film of orthorhombic LaScO3(001) on cubic ScPtSb(100) / ML-r2SCAN+rVV10 with HSE06 band edges / valence band discontinuity ΔEv (positive if higher in LaScO3): -3.8 eV
Pnma Sr2Ge(001) on Pnma SnSe(100), fit 2 / ML-r2SCAN+rVV10 with HSE06 band edges / valence band discontinuity ΔEv (positive if higher in Sr2Ge): 0.7 eV
film of tetragonal TmOI(001) on orthorhombic CoAsS(120) / ML-r2SCAN+rVV10 with HSE06 band edges (remark: 4f levels left out) / valence band discontinuity ΔEv (positive if higher in TmOI): -1.0 eV
film of cubic SrTiO3(100) on rhombohedral Al2O3(01-12) / ML-r2SCAN+rVV10 with HSE06 band edges / valence band discontinuity ΔEv (positive if higher in SrTiO3): 0.6 eV
film of orthorhombic Sb2S3(100) on cubic PbS(110) / ML-r2SCAN+rVV10 with HSE06 band edges / valence band discontinuity ΔEv (positive if higher in Sb2S3): -1.2 eV
film of orthorhombic MgB4(100) on rhombohedral RbDyO2(0001), lattice match 2 / ML-r2SCAN+rVV10 with HSE06 band edges (remark: 4f levels left out) / valence band discontinuity ΔEv (positive if higher in MgB4): 1.7 eV
film of cubic LiCl(100) on t-HfO2(100) / ML-r2SCAN+rVV10 with HSE06 band edges / valence band discontinuity ΔEv (positive if higher in LiCl): -0.2 eV
film of β-Li3Sb(110) on cubic SrS(100) / ML-r2SCAN+rVV10 with HSE06 band edges / valence band discontinuity ΔEv (positive if higher in Li3Sb): 2.6 eV
film of orthorhombic Ag2SO4(011) on orthorhombic Sb2Se3(100) / ML-r2SCAN+rVV10 with HSE06 band edges / valence band discontinuity ΔEv (positive if higher in Ag2SO4): -0.7 eV
film of cubic Ge(111) on orthorhombic BaZnOS(011) / ML-r2SCAN+rVV10 with HSE06 band edges / valence band discontinuity ΔEv (positive if higher in Ge): 1.7 eV
film of cubic CdS(110) on orthorhombic BaCeO3(010) / ML-r2SCAN+rVV10 with HSE06 band edges / valence band discontinuity ΔEv (positive if higher in CdS): 0.8 eV
film of orthorhombic P(010) on tetragonal CdZnTe2(100) [zincblende (110)], lattice match 2 / ML-r2SCAN+rVV10 with HSE06 band edges / valence band discontinuity ΔEv (positive if higher in P): 0.7 eV